compound, space group, theory, result
ErRh₃Ge₂, Imma, ML-r2SCAN, R(450 nm) 47.5 %
Si₄MgBi₅, I4/mmm, ML-r2SCAN, average sound velocity 1.67 km/s